Properties predicted by machine learning for materials that may not exist (not simulated directly)

Compound  Symmetry  System  Functional  Result
Cu2MgSiSe4  I-4  T = 300 K  ML-r2SCAN+rVV10  constant-volume heat capacity 1.75 MJ/(m³ K)
CdZnSb  F-43m  -  ML-r2SCAN meta-GGA  lowest-energy plasmon 11.9 eV